Estimates for ideal, clean interfaces

cubic Fe(100) with an orthorhombic ScSi(001) overlayer by estimated r2SCAN+rVV10 → work per unit area to separate the interface into two free surfaces 3.58 J m⁻²
Fd-3m YRh2(100) on Fd-3m Bi2Ru2O7(100) by estimated r2SCAN+rVV10 → work per unit area to separate the interface into two free surfaces 4.69 J m⁻²
Fm-3m TaC(100) on P63/mmc Re(10-10) by estimated r2SCAN+rVV10 → work per unit area to separate the interface into two free surfaces 3.64 J m⁻²
D03 LaMg3(100) with a hexagonal Be(0001) overlayer by estimated r2SCAN+rVV10 → work per unit area to separate the interface into two free surfaces 2.26 J m⁻²
Ti(0001) on ZrO2(101) (tetragonal zirconia structure) by estimated r2SCAN+rVV10 (remark: this method failed a lab check: a work of adhesion's change between two substrates) → reversible work per unit area to separate the interface into two free surfaces 2.89 J m⁻²
tetragonal ZrH2(101) with a cubic HfN(100) overlayer by estimated r2SCAN+rVV10 → work per unit area to separate the interface into two free surfaces 1.67 J m⁻²
P63mc Ru7B3(11-20) on F-43m CdTe(110) by estimated r2SCAN+rVV10 (remark: this method failed a lab check: work of separation) → work per unit area to separate the interface into two free surfaces 1.93 J m⁻²
1T-PtTe2(0001) with a hexagonal Re(0001) overlayer by estimated r2SCAN+rVV10 → work per unit area to separate the interface into two free surfaces 1.83 J m⁻²
orthorhombic BaI2(001) with an α-Ti3SiC2(0001) overlayer by estimated r2SCAN+rVV10 (remark: this method failed a lab check: work of separation) → work per unit area to separate the interface into two free surfaces 1.05 J m⁻²
P-3m1 SiTe2(10-10) on I41/amd Sn(100) by estimated r2SCAN+rVV10 → work per unit area to separate the interface into two free surfaces 0.4 J m⁻²
tetragonal TiAl3(101) with a monoclinic TaSb2(10-1) overlayer by estimated r2SCAN+rVV10 → work per unit area to separate the interface into two free surfaces 2.29 J m⁻²
anti-Ruddlesden–Popper Ca4Bi2O(001) with a cubic ZrRu(100) overlayer by estimated r2SCAN+rVV10 (remark: this method failed a lab check: work of separation) → work per unit area to separate the interface into two free surfaces 2.21 J m⁻²